Learned estimates of DFT results for possibly hypothetical materials:

At the ML-r²SCAN with HSE06 band edges level, Mg-site Li (LiMg) in CdMgSi2P4 (space group I-4) (remark: further charges may be stable) shows an E(1−/0) - E_VBM of 0.18 eV. At the ML-HSE level, Li on Mg's site in MgSiO3 (space group R-3) (remark: further charges may be stable) shows an E(1−/0) - E_VBM of 0.83 eV. According to ML-HSE, As-site C (CAs) in Zn3NpAs3 (space group R-3) (remark: further charges may be stable) has an E(1−/0) - E_VBM of 0.01 eV. According to ML-DD-RSH-CAM, a missing S atom (VS) in MgCu2SiS4 (space group Pmn21) (remark: further charges may be stable) has an E(1−/0) - E_VBM of 2.92 eV. At the ML-HSE level, Th vacancy in ThS2 (space group Pnma) (remark: further charges may be stable) shows an E(1−/0) - E_VBM of 0.61 eV. According to ML-r²SCAN with HSE06 band edges, Sc-site Mn (MnSc) in WSc6O12 (space group R-3) (remark: further charges may be stable) has an E(1−/0) - E_VBM of 3.16 eV. According to ML-HSE, P-site C (CP) in Ir2CaP2 (space group P3221) (remark: further charges may be stable) has an E(1−/0) - E_VBM of 0.02 eV. According to ML-DD-RSH-CAM, Ta-site W (WTa) in Nb7TaLi8O24 (space group R3) (remark: further charges may be stable) has an E(1−/0) - E_VBM of 4.90 eV. At the ML-r²SCAN+rVV10 with HSE06 band edges level, P-site Se (SeP) in CaSrP2 (space group P-62m) (remark: further charges may be stable) shows an E(1−/0) - E_VBM of 0.39 eV. According to ML-HSE, a missing Zn atom (VZn) in Au4SnZnO8 (space group P-1) (remark: further charges may be stable) has an E(1−/0) - E_VBM of 0.31 eV. According to ML-HSE, Ga-site Ru (RuGa) in AlGa3O6 (space group P-1) (remark: further charges may be stable) has an E(1−/0) - E_VBM of 4.28 eV. According to ML-r²SCAN with HSE06 band edges, C on N's site in As4ON6 (space group Pnnm) (remark: further charges may be stable) has an E(1−/0) - E_VBM of 1.79 eV.